* Al2SnO4 (space group I4/m): ML-r2SCAN+rVV10 effective mass of conduction electrons within the a–b plane 1.06 m0